Estimates, from a fitted model

Columns: ML-estimated atomic volume [Å³]; ML-estimated thermal conductivity [W/(cm K)]; ML-estimated hardness H [HV]
Bi2Cl3GaO7Se2 18.02 0.0092 221
CsGdSe₄ 30.7 0.0080 166
ReNa₂Cl₆ (R-3, No. 148) 25.0 0.0103 107
Li₂ZrIr 15.96 0.365 304
Ti₉Al₂B₈Ru₁₈ (P4/mbm, No. 127) 12.31 0.216 1535
AlAgGeSe4 24.6 0.0071 307
Pbca GdH3NCl3 16.34 0.0154 136
SnScBr₃ (P6₃/mmc, No. 194) 31.3 0.0082 120
GeCo₄ 11.50 0.200 423
HfCo₃ 12.90 0.311 466
Ir₂Se₃ 18.23 0.068 597
PtH (P-3m1, No. 164) 8.86 0.481 379
Ba₃Ti₄ 32.6 0.0299 133
KZn(SnO3)(OH) 13.08 0.0244 399
CsK2GdV2O8 17.51 0.0170 296
Ba₄Zr₃SnO₁₂ 14.54 0.0376 981
Rb₃CoC₆N₆ 19.58 0.0163 192
Tb₃B₇Re 11.93 0.075 1893
Cs4HgI6 48.9 0.00355 41.4
NiO₄ScSr 11.93 0.0289 962
Rb8HfCr6O24 17.76 0.0140 222
YScO₂S 15.28 0.072 681
Mn₀.₈₅Ca₀.₁₅H₆SO₆ 9.43 0.0129 130
K₂LiCa₆GaP₆ 24.7 0.0202 410